formula, method, remark, work of separation [J/m²]
Sr (111)/Ta2C (0001) interface, ML-r2SCAN+rVV10, this method failed a lab check, 2.08
Zn (0001)/BeO (10−10) interface, ML-r2SCAN+rVV10, this method failed a lab check, 0.42
Ru (0001)/WB (110) interface, ML-r2SCAN+rVV10, this method failed a lab check, 4.74
Ca(111) on BaSO4(001) (baryte structure), ML-r2SCAN+rVV10, this method failed a lab check, 0.56